Estimates, from a fitted model

For each compound: ML-estimated volume per atom [Å³]; ML-estimated hardness H [GPa]; ML-estimated elastic modulus [GPa]
CuH9C7I2N, 13.26 1.76 14.5
La2GaBr (lanthanum gallium bromide), 29.3 2.36 62
Gd4TbCu3O12, 12.19 8.3 169
SrPCO4, 13.55 4.20 74
H6Se7SO3F2, 16.31 1.04 16.9
P21/c Ge2BF5, 16.00 2.08 17.6
Au2IrPr2Cs7O8, 24.2 2.58 43.7
Ti3P3PbO12, 12.77 6.7 114